At the ML-r2SCAN level, Y2Pb2O7 (P41212) shows an εs of 17.7.

At the ML-r2SCAN and r2SCAN+rVV10 level, CsEr4Tl3Se8 (P21) shows an εs of 18.8.

At the ML-r2SCAN level, La3CuGeSe7 (P63) shows an εs of 16.2.

According to ML-HSE06+D3, Sm2Te3 (R32) has an εs of 17.3.

At the ML-r2SCAN and r2SCAN+rVV10 level, AgAl2AsSe2 (I-4m2) shows an εs of 8.8.

At the ML-r2SCANh level, Rb12Zn17SnS24 (C2) shows an εs of 10.7.

At the ML-r2SCANh level, SrAl2O4 (Fddd) shows an εs of 8.1.

According to ML-r2SCAN, CaY4O7 (Cm) has an εs of 21.9.

According to ML-r2SCAN+U and HSE06, MgNb2V2O8 (C2) has an εs of 14.0.

At the ML-r2SCAN level, Li4N2S6 (C2/m) shows an εs of 10.5.

According to ML-r2SCAN+U+rVV10 and HSE06, Sr2TcO4 (P-1) has an εs of 16.9.

According to ML-r2SCAN, NaLi15Sb6Te2Se3 (P-1) has an εs of 15.3.

According to ML-r2SCAN, Nb2Sb4O11 (P-1) has an εs of 42.6.

According to ML-r2SCAN and r2SCAN+rVV10, ordered Mg0.75Zn0.25S (P-43m) has an εs of 6.7.

At the ML-r2SCAN level, Cu2GaAlSeTe3 (P1) shows an εs of 11.7.

According to ML-r2SCAN+U and HSE06, KCaFeO3 (Cmce) has an εs of 10.4.

According to ML-r2SCANh, Sr3Ti2O7 (Cmc21) has an εs of 75.

At the ML-r2SCAN and r2SCAN+rVV10 level, K2SnBr6 (P21/c) shows an εs of 6.26.

According to ML-r2SCAN, PdIn6Al2O8 (Fm-3m) has an εs of 14.6.

At the ML-r2SCAN level, O (Fd-3m) shows an εs of 5.55.

At the ML-r2SCAN level, Ba2SrCaB2O6F2 (P1) shows an εs of 11.3.

According to ML-r2SCAN and r2SCAN+rVV10, KNa2Tl3P3Se9 (C2/m) has an εs of 15.6.

According to ML-r2SCAN and r2SCAN+rVV10, Bi4SiTe7 (P-3m1) has an εs of 142.

According to ML-r2SCAN and r2SCAN+rVV10, AuPS (Pca21) has an εs of 14.3.